# Predictions of a model fitted to DFT for materials that may not exist

K₅Ta₂Nb₃O₁₀F₁₀(301) [Cm] by ML-r2SCAN => VBM depth below vacuum 5.9 eV